# Properties predicted by machine learning for possibly hypothetical materials

Hf5Ge3/F-terminated diamond(110)
functional: ML-r2SCAN with HSE06 band edges
remark: this method failed a lab check
electron barrier: 0.70 eV

HfAl3 on Si(110), with segregated Y
functional: ML-r2SCAN with HSE06 band edges
remark: this method failed a lab check
electron barrier: 0.36 eV

Ni3B/GaN(000-1)
functional: ML-r2SCAN with HSE06 band edges
remark: this method failed a lab check
electron barrier: 0.70 eV

La4Rh3/diamond(111)
functional: ML-r2SCAN with HSE06 band edges
remark: this method failed a lab check
electron barrier: 4.00 eV

Ti2Ga/6H-SiC(0001)
functional: ML-r2SCAN with HSE06 band edges
remark: this method failed a lab check
electron barrier: 0.69 eV

Hf5Ga3/Si(110), with Ir segregation
functional: ML-r2SCAN with HSE06 band edges
remark: this method failed a lab check
electron barrier: 0.45 eV

Ti2Pd3/AlGaN2(000-1)
functional: ML-r2SCAN with HSE06 band edges
remark: this method failed a lab check
electron barrier: 1.73 eV

ZrIr2 on H-terminated diamond(111)
functional: ML-r2SCAN with HSE06 band edges
remark: this method failed a lab check
electron barrier: 4.05 eV

TiH2/Ge(110)
functional: ML-r2SCAN with HSE06 band edges
remark: this method failed a lab check
electron barrier: 0.48 eV

IrSn/AlAs(001)
functional: ML-r2SCAN with HSE06 band edges
remark: this method failed a lab check
electron barrier: 0.93 eV

Hf2Ga/AlP(001)
functional: ML-r2SCAN with HSE06 band edges
remark: this method failed a lab check
electron barrier: 0.46 eV

ZrGe/SiGe(110)
functional: ML-r2SCAN with HSE06 band edges
remark: this method failed a lab check
electron barrier: 0.59 eV

Ti2N/c-BN(110)
functional: ML-r2SCAN with HSE06 band edges
remark: this method failed a lab check
electron barrier: 3.16 eV

TiSb2 on Ge(111)
functional: ML-r2SCAN with HSE06 band edges
remark: this method failed a lab check
electron barrier: 0.58 eV

Ir on GaN(0001)
functional: ML-r2SCAN with HSE06 band edges
remark: this method failed a lab check
electron barrier: 1.99 eV

Ti5Ge3/β-Ga2O3(-201)
functional: ML-r2SCAN with HSE06 band edges
remark: this method failed a lab check
electron barrier: -0.20 eV

ScNi2Ga/α-Ga2O3(11-20)
functional: ML-r2SCAN with HSE06 band edges
remark: this method failed a lab check
electron barrier: 0.34 eV

V2H on AlN(000-1)
functional: ML-r2SCAN with HSE06 band edges
remark: this method failed a lab check
electron barrier: 2.19 eV

Lu3Si5/BeTe(001)
functional: ML-r2SCAN with HSE06 band edges
remark: this method failed a lab check
electron barrier: 1.60 eV

Mg3La/InGaP2(110)
functional: ML-r2SCAN with HSE06 band edges
remark: this method failed a lab check
electron barrier: 0.69 eV

YCo2 on GaN(0001)
functional: ML-r2SCAN with HSE06 band edges
remark: this method failed a lab check
electron barrier: 0.77 eV

ScNi2Ga on Si(110), with segregated Sc
functional: ML-r2SCAN with HSE06 band edges
remark: this method failed a lab check
electron barrier: 0.30 eV

Ca/GaN(0001)
functional: ML-r2SCAN with HSE06 band edges
remark: this method failed a lab check
electron barrier: 0.73 eV

HfGe2/6H-SiC(0001)
functional: ML-r2SCAN with HSE06 band edges
remark: this method failed a lab check
electron barrier: 0.84 eV